Machine-learning estimates, not calculations

ML-HSE06 predicts that the Li_Si-N_O pair in α-quartz SiO2 has a binding energy, neutral complex from neutral partners of 3.64 eV. estimated HSE06 gives a single Mg atom replacing Hf in the first coordination shell of Ga at a site normally held by O in hafnon, HfSiO4 (remark: shallow levels aren't counted) a ε(-2/-3) − E_V of 4.78 eV. surrogate HSE06 gives the H_i-Mn_i pair in α-Al2O3 a binding energy (positive if they attract) (H_i(+1) + Mn_i(0) → H_i–Mn_i(+1)) of 1.19 eV. surrogate HSE06 predicts that K at an interstitial site and a single Cd atom replacing Zr on neighbouring sites in monoclinic ZrO2 (remark: shallow levels aren't counted) has a +2/+1 ionization level above the VBM of 0.24 eV.